Surrogate-model predictions for possibly hypothetical materials (not first-principles results):

crystal  functional  result
interface of Zn0.25Cd0.5Mg0.25Te with ZnTe, coherently strained to (001)-oriented CdTe  ML-HSE06+SOC  estimated band gap of Zn0.25Cd0.5Mg0.25Te 1.65 eV
Al0.3125Ga0.6875As0.5P0.5/ZnS on GaAs(001)  ML-HSE06+SOC  estimated band gap of Al0.3125Ga0.6875As0.5P0.5 1.89 eV
Hg0.5Zn0.5S0.3125Te0.6875/AlSb on InP(001)  ML-HSE06+SOC  estimated band gap of Hg0.5Zn0.5S0.3125Te0.6875 0.64 eV
In0.1875Ga0.8125N/Al0.5Ga0.5N on ZnO(10−10)  ML-HSE06+SOC  estimated band gap of In0.1875Ga0.8125N 2.54 eV